ML-r2SCAN+rVV10 predicts that Ge30Sb15Se55 glass (remark: a learned potential made the glass) has a density (d) of 4.84 g/cc.
ML-r2SCAN+rVV10 predicts that MgSiBSrOxNy glass (Mg:Si:B:Sr = 46:33:17:4, O:N = 59:41) (remark: a learned potential made the glass) has a density (d) of 2.85 g/cc.
ML-r2SCAN+rVV10 gives As12Sb41Se47 glass (remark: a learned potential made the glass) a density (d) of 5.30 g/cc.
ML-r2SCAN+rVV10 predicts that Mg0.5Pb0.36Ga0.14O1.07 glass (remark: a learned potential made the glass) has a density (d) of 5.99 g/cc.
ML-r2SCAN+rVV10 predicts that WSiOxNy glass (W:Si = 58:42, O:N = 70:30) (remark: a learned potential made the glass) has a density (d) of 5.75 g/cc.
ML-r2SCAN+rVV10 predicts that Pb0.61Ti0.39O1.39 glass (remark: a learned potential made the glass) has a density (d) of 7.00 g/cc.
ML-r2SCAN+rVV10 predicts that Si0.41Ca0.27Lu0.23P0.09O1.66 glass (remark: a learned potential made the glass) has a density (d) of 4.14 g/cc.
ML-r2SCAN+rVV10 predicts that amorphous Cu91Si5Ti4 oxide (remark: a learned potential made the glass) has a density (d) of 5.40 g/cc.
ML-r2SCAN+rVV10 predicts that amorphous Si60Ti40 oxide (remark: a learned potential made the glass) has a density (d) of 2.69 g/cc.
ML-r2SCAN+rVV10 gives amorphous Ge64Zr26Ba10 oxide (remark: a learned potential made the glass) a density (d) of 4.57 g/cc.
ML-r2SCAN+rVV10 gives In0.48Sn0.28Zn0.18Ga0.06O1.55 glass (remark: a learned potential made the glass) a density (d) of 6.56 g/cc.
ML-r2SCAN+rVV10 gives S14Sb5Se81 glass (remark: a learned potential made the glass) a density (d) of 4.04 g/cc.
ML-r2SCAN+rVV10 gives amorphous Hf39Al35La20Ti6 oxide (remark: a learned potential made the glass) a density (d) of 6.56 g/cc.
ML-r2SCAN+rVV10 gives amorphous Ti80Al20 oxide (remark: a learned potential made the glass) a density (d) of 3.80 g/cc.
ML-r2SCAN+rVV10 gives BYSiOxNy glass (B:Y:Si = 38:34:28, O:N = 69:31) (remark: a learned potential made the glass) a density (d) of 3.57 g/cc.
ML-DFT (r2SCAN) predicts that amorphous Mo48Hf23Al29 (remark: a learned potential made the glass) has a density (d) of 9.25 g/cc.